Estimates for ideal, clean interfaces

According to ML-r2SCAN+rVV10, cubic MgS(100) covered by orthorhombic BaI2(100) has a work of separation of 0.24 J/m².